Estimates for ideal, clean interfaces

{"compound": "cubic Ca3SnO(110)/cubic antiperovskite Ca3PN(110) stack", "method": "ML-estimated r2SCAN+rVV10", "work of separation [J m⁻²]": 2.04}
{"compound": "orthorhombic copper germanium telluride (010)/cubic germanium telluride (110) stack", "method": "ML-estimated r2SCAN+rVV10", "remark": "this method failed a lab check: work of separation", "work of separation [J m⁻²]": 0.68}
{"compound": "cubic zinc aluminate (110)/half-Heusler VFeSb(110) stack", "method": "ML-estimated r2SCAN+rVV10", "work of separation [J m⁻²]": 2.07}
{"compound": "Fm-3m ScSb(100) on Fd-3m PrMg2(100)", "method": "ML-estimated r2SCAN+rVV10", "work of separation [J m⁻²]": 1.67}
{"compound": "cubic copper tantalum selenide (100)/tetragonal platinum(II) sulfide (101) stack", "method": "ML-estimated r2SCAN+rVV10", "work of separation [J m⁻²]": 0.57}
{"compound": "tetragonal iron platinum (100)/orthorhombic strontium bismuth tantalate (100) stack", "method": "ML-estimated r2SCAN+rVV10", "remark": "this method failed a lab check: work of separation", "work of separation [J m⁻²]": 2.32}
{"compound": "antifluorite dirhodium phosphide (111)/tantalum nitride (10-10) (P-62m) stack", "method": "ML-estimated r2SCAN+rVV10", "work of separation [J m⁻²]": 3.34}
{"compound": "cubic Cu3Au(110)/trigonal thulium oxysulfide (0001) stack", "method": "ML-estimated r2SCAN+rVV10", "remark": "this method failed a lab check: work of separation", "work of separation [J m⁻²]": 1.34}
{"compound": "Pm-3n Mo3Ga(110) on Fm-3m HoN(100)", "method": "ML-estimated r2SCAN+rVV10", "remark": "this method failed a lab check: work of separation", "work of separation [J m⁻²]": 2.71}
{"compound": "tetragonal lanthanum oxyfluoride (100)/cubic lead sulfide (110) stack", "method": "ML-estimated r2SCAN+rVV10", "work of separation [J m⁻²]": 0.87}
{"compound": "Fm-3m TiN(100) on F-43m ZrCoBi(100)", "method": "ML-estimated r2SCAN+rVV10", "remark": "this method failed a lab check: work of separation", "work of separation [J m⁻²]": 2.03}
{"compound": "fcc silver(110)/orthorhombic platinum silicide (101) stack", "method": "ML-estimated r2SCAN+rVV10", "work of separation [J m⁻²]": 2.42}